These calculated values have been blurred a little, so none is exact.

If approximate r2SCAN is used for Cr in the Ru matrix (T = 450 K), the resulting ΔE_seg (deepest site) is about -0.20 eV.
Density functional theory with approximate r2SCAN with HSE06 band edges puts the barrier height Φ_Bn for AuCu3 on a c-BN(110) substrate (remark: this method failed its lab check) at 2.5 eV.
With approximate HSE06, the association energy (Ti_Hf⁺¹ + Zr_Hf⁰ -> (Ti_Hf-Zr_Hf)⁺¹, isolated defects minus complex) for a complex of a Ti-on-Hf substitution and a Zr-on-Hf substitution in orthorhombic HfO2 (Pca21) is about 0.4 eV.
Based on approximate r2SCAN, the 3D migration energy barrier E_m for As-vacancy-assisted migration of As-site N in cubic AlAs (F-43m, zinc-blende, -1 charge state) is estimated at 2.75 eV.
This section concerns a complex of an As-on-Si substitution and a Ga-on-Si substitution in zinc-blende SiGe (ordered alloy) (remark: As_Si–Ga_Si(0) can rearrange into a lower defect), whose association energy (neutral defects, isolated defects minus complex) in approximate HSE06 is 1.17 eV.
Approximate r2SCAN+rVV10 puts the work of separation for I-42d ZnSiAs2(110) on R-3m TlErS2(0001) at 0.5 J/m2.
